compound, space group, case, theory, remark, transition level above valence band (0/-1) [eV]
B3 BeTe, -, chromium-on-beryllium substitution (Cr(Be)), ML-r²SCAN with HSE06 band edges, further charges may be stable, 1.58
triclinic AlBi₂₃Ge₂O₄₀, P1, germanium monovacancy (V(Ge)), ML-r²SCAN with HSE06 band edges, further charges may be stable, 1.29
rhombohedral Cu₃AgO₂, R3̄m, hydrogen interstitial (Hᵢ), ML-r²SCAN with HSE06 band edges, further charges may be stable, 1.71
triclinic RbZn₂HP₂O₈, P1̄, magnesium-on-zinc substitution (Mg(Zn)), ML-HSE06, further charges may be stable, 5.75
orthorhombic PdLi₂O₂, Immm, fluorine-on-oxygen substitution (F(O)), ML-HSE06, further charges may be stable, 2.37
orthorhombic BaCO₃, Pnma, potassium-on-barium substitution (K(Ba)), ML-r²SCAN with HSE06 band edges, further charges may be stable, 1.53
orthorhombic V₃BiO₉, C222₁, lead-on-bismuth substitution (Pb(Bi)), ML-r²SCAN with HSE06 band edges, further charges may be stable, 1.16
monoclinic ScAgCaS₃, P2₁/m, nitrogen-on-sulfur substitution (N(S)), ML-DD-RSH-CAM, further charges may be stable, 0.07
rhombohedral Si₅O₂₅P₆, R3̄, fluorine-on-oxygen substitution (F(O)), ML-HSE06, further charges may be stable, 5.05
orthorhombic Pt₃V₂Se₈, Pbam, platinum monovacancy (v(Pt)), ML-r²SCAN with HSE06 band edges, further charges may be stable, 0.56
ZnAl2Te4, I-4, Li on Zn's site, ML-r²SCAN+rVV10 with HSE06 band edges, further charges may be stable, 0.16
monoclinic GaCuO₂, C2/m, copper monovacancy (V(Cu)), ML-r²SCAN with HSE06 band edges, further charges may be stable, 0.14
huntite (CaMg₃C₄O₁₂), -, terbium-on-magnesium substitution (Tb(Mg)), ML-r²SCAN with HSE06 band edges, further charges may be stable; 4f levels left out, 5.69
trigonal SiO₂, P3₂21, iron-on-silicon substitution (Fe(Si)), ML-PBE0, further charges may be stable, 2.69
monoclinic V₂Ca₂O₇, C2/m, cerium-on-vanadium substitution (Ce(V)), ML-r²SCAN with HSE06 band edges, further charges may be stable, 1.79
trigonal Mo₂SeS₃, P3m1, nitrogen-on-selenium substitution (N(Se)), ML-r²SCAN+rVV10 with HSE06 band edges, further charges may be stable, 0.25